Predictions of a model fitted to DFT for known or invented materials (not first-principles results)

When amorphous Co59Y41 is calculated with ML-r²SCAN (remark: a learned potential made the glass; the modulus is about 15% above a fully relaxed glass's), the Young's modulus is 63 GPa.